Properties predicted by machine learning for known or invented materials (not first-principles results)

crystal & functional & remark & CBM of the second layer relative to the first layer [eV] \\
\hline
In$_{0.1875}$Al$_{0.8125}$As$_{0.1875}$Sb$_{0.8125}$/Hg$_{x}$Cd$_{1-x}$Se (x = 0.1875) interface, (110) orientation, at the in-plane lattice constant of In$_{0.875}$Al$_{0.125}$As & ML-HSE06 + SOC & this method failed a lab check & -1.25 \\
Hg$_{0.0625}$Zn$_{0.9375}$S$_{0.875}$Se$_{0.125}$/Zn$_{x}$Mg$_{1-x}$S (x = 0.5625) interface, (001) orientation, at the in-plane lattice constant of GaP & ML-HSE06 + SOC & this method failed a lab check & 0.32 \\